{"compound": "Ni2BeSO6", "space_group": "P21/c", "method": "ML-r2SCAN shifted to the HSE06 gap", "optical constant n at 589 nm": 1.85}
{"compound": "Al4Fe2Ge3O15", "space_group": "Cmc21", "method": "ML-r2SCAN shifted to the HSE06 gap", "optical constant n at 589 nm": 1.85}
{"compound": "Pb2AgLiCl6", "space_group": "R3", "method": "ML-r2SCAN+rVV10 shifted to the HSE06 gap", "optical constant n at 589 nm": 2.06}
{"compound": "Rb2NaRhF6", "space_group": "Fm-3m", "method": "ML-r2SCAN shifted to the HSE06 gap", "optical constant n at 589 nm": 1.54}